Estimates, from a fitted model

ML-estimated volume per atom V₀ [Å³]:
Rb3La2Sb3Se9 32
La₂ZnO₄ 15.0
RbCdZr₀.₉Hf₀.₁F₇ 15.7
BaReCl₉ 28
P21/c SrTeH3P2O3.6N5.4 12.9
Fe₉Co₁₀Rh 11.8
Fm3̄m Cs₂SbH₆ 22
Na₃MnKCO₇ 13.5
P-1 Bi6Mo10As9Se4Br65O20 29
Ba₂PrS₃O₉F 15.6
Ag₂Bi 21
SnH₅C₅Br₃ 16.8
Ba₄Lu₃Ag₃Se₁₀ 27
ZrSe 19.9
MnP₂Sr₂O₈ 13.6
P2₁/c SbH₁₂N₃O₄F₄ 9.2
Zr7AlNi3 19.0
K2HgC4N2.8O1.2 21
Sr₆Zn₃Ge₃Te₂O₂₁ 13.1
Na3Li3Zn12As10 19.4
SrAgF₄ 15.3
La₂₁Fe₈Sn₇B₁₂ 23
Si₄As₆Ru₇ 14.7
HfSe₄Br₆ 31